Students should remember that VTl has an ML-estimated resistivity of 41 μΩ cm.